Values estimated by a neural network (not simulated directly).

formula & space group & theory & result \\
\hline
MgLa3P4 & P2/c & ML-r²SCAN & resistivity times mean free path 26.8 ×10⁻¹⁶ Ω m² \\
BaMo2(V2O7)2 & C2/c & ML-HSE06 & reflectance below the gap 0.139 \\
orthorhombic GeSbSi & Pnna, No. 52 & ML-r²SCAN+rVV10 shifted to the HSE06 gap & refractive index at 589 nm 4.62 \\
Y2PdCu & Fm-3m & ML-r²SCAN & absorption of a small sphere in water (700 to 1350 nm) 8.02 μm²/μm³ \\